Surrogate-model predictions

## MgGeP<sub>2</sub>(110) with a NbB(010) overlayer
ML-r2SCAN+rVV10 results
remark: this method failed a lab check: work of separation
work of separation W<sub>sep</sub>: 3.4 J m⁻²

## SrZn<sub>2</sub>P<sub>2</sub>(0001) with a NdMg<sub>2</sub>(110) overlayer
ML-r2SCAN+rVV10 results
remark: this method failed a lab check: work of separation
work of separation W<sub>sep</sub>: 1.71 J m⁻²

## SiGe(110) with a Ga<sub>2</sub>AsP(100) [zincblende (110)] overlayer
ML-r2SCAN+rVV10 results
work of separation W<sub>sep</sub>: 2.58 J m⁻²

## Fd-3m LaRu2(100) on Cmc21 Bi2SiO5(100)
ML-r2SCAN+rVV10 results
remark: this method failed a lab check: work of separation
work of separation W<sub>sep</sub>: 3 J m⁻²

## R-3m B(10-11) on P-3m1 BaMg2Bi2(0001)
ML-r2SCAN+rVV10 results
work of separation W<sub>sep</sub>: 2.13 J m⁻²

## Pb(111) with a NiSi(111) overlayer
ML-r2SCAN+rVV10 results
work of separation W<sub>sep</sub>: 2.07 J m⁻²

## I41md NbP(001) on Cmcm ZrSi(010)
ML-r2SCAN+rVV10 results
work of separation W<sub>sep</sub>: 3.89 J m⁻²

## Na<sub>3</sub>As(0001) with a LiNbO<sub>2</sub>(0001) overlayer
ML-r2SCAN+rVV10 results
work of separation W<sub>sep</sub>: 1.1 J m⁻²

## Hf<sub>3</sub>Si<sub>2</sub>(111) with a Ti(10-10) overlayer
ML-r2SCAN+rVV10 results
work of separation W<sub>sep</sub>: 4.19 J m⁻²

## ThS<sub>2</sub>(001) with a MgI<sub>2</sub>(0001) overlayer
ML-r2SCAN+rVV10 results
work of separation W<sub>sep</sub>: 0.34 J m⁻²

## hexagonal GaN(10-10) with a FePt(001) overlayer
ML-r2SCAN+rVV10 results
remark: this method failed a lab check: work of separation
work of separation W<sub>sep</sub>: 2.61 J m⁻²

## Ni<sub>2</sub>B(110) with a PtGe(101) overlayer
ML-r2SCAN+rVV10 results
work of separation W<sub>sep</sub>: 3.69 J m⁻²